ZrWGaOx glass (Zr:W:Ga = 62:21:17) by ML-r2SCAN+rVV10 (remark: a learned potential made the glass) → mass density (ρ) 5.71 g/cc
amorphous Ti81Pd19 by ML-r2SCAN (remark: a learned potential made the glass) → mass density (ρ) 5.83 g/cc
Nb-Hf-Zr-O-N glass (cation ratio Nb:Hf:Zr = 42:31:27, N/(N+O) = 0.5) by ML-r2SCAN+rVV10 (remark: a learned potential made the glass) → mass density (ρ) 6.85 g/cc
SnGaNbOx glass (Sn:Ga:Nb = 66:18:16) by ML-r2SCAN+rVV10 (remark: a learned potential made the glass) → mass density (ρ) 6.07 g/cc